{"compound": "Au₈InB₂", "space_group": "C2/m", "method": "ML-r²SCAN", "σ_abs/V for a small spherical nanoparticle in water at λ = 700–1350 nm [μm²/μm³]": 3.43}
{"compound": "amorphous Fe75B11Cr7Si7", "method": "ML-r²SCAN", "remark": "a learned potential made the glass", "average bond length [Å]": 2.530}
{"compound": "Y₁₂Mg₂GaBi₂Pd₆", "space_group": "P4/mmm", "method": "ML-r²SCAN", "reflectivity (450 nm) [%]": 41.6}
{"compound": "Y₁₁Bi₅O₂₈", "space_group": "Pm", "method": "ML-r2SCAN+SOC", "energy separation of the spin-split conduction bands [meV]": 0.1}